Q: What does ML-r2SCAN meta-GGA give for tetragonal AgIn2AsTe2 [I-4m2]?
A: The maximum shear piezoelectric response d_shear is 3.11 pC/N.

Task: estimate the ML-r²SCAN+rVV10 shifted to the HSE06 gap result for tetragonal RbKMg2P2 [P4mm].
Answer: absorption coefficient at 589 nm from direct transitions 0.1 per μm